Output of a DFT surrogate for materials that may not exist (not first-principles results):

Q: What does ML-r²SCAN+rVV10 give for amorphous Te57Co38Pb5 oxide (remark: a learned potential made the glass)?
A: The ΔE_form is -1.3 eV atom⁻¹.

Task: estimate the ML-r²SCAN+rVV10 result for amorphous Si₀.₅₄Zr₀.₂Sr₀.₁₉Al₀.₀₇O₁.₇₈ (remark: a learned potential made the glass).
Answer: ΔE_form -3.2 eV atom⁻¹